All values below are estimates from a machine-learned model of what the named method would give, not calculations or measurements. Some random noise has been added.

For a system consisting of a cluster of three C substituted next to a vacancy in diamond cubic elemental silicon after capturing an extra lithium atom between lattice sites (remark: all defects neutral), the ML-predicted DFT-HSE06 binding energy of the added interstitial is 2.9 eV.
Method: ML-predicted r2SCAN+rVV10; property: work of separation; structure: Ag(111) deposited over magnesium at 1/3 monolayer coverage on IrO2(110) (rutile structure) (remark: this method has passed no lab check, and failed one on pairs that react); value: 1.6 J m-2.
Note that the ML-predicted DFT-HSE06 E_bind (neutral defects, positive means attraction) for a missing Al atom next to the Li interstitial (v_Al–Liᵢ) in rhombohedral perovskite LAO is about 7.20 eV.
The ML-predicted DFT-HSE06 number for the total binding energy (energy released on assembling the neutral cluster from isolated neutral defects) of the dopant-decorated vacancy Be3ZnV in Si is about 6.21 eV.
For interstitial Mn next to interstitial Ru in 2H-WSe2 (P63/mmc), the binding energy (positive if they attract) (between neutral defects) at the ML-predicted DFT-HSE06 level of theory is about 1.46 eV.
[ML-predicted DFT-r2SCAN] The segregation energy (dopant energy at the best interface site minus that inside the semiconductor) for one nickel atom in an interstitial position at the Ge(001) face beneath a layer of PrYO3 (remark: an idealized interface; a learned potential made the glass) is about -0.41 eV.
Applied to a pair made of a Li interstitial and a Ru interstitial (Li_i–Ru_i) in zinc-blende silicon carbide, ML-predicted DFT-HSE06 gives the pair binding energy for neutral pair from neutral constituents (isolated defects minus complex) as about 0.82 eV.
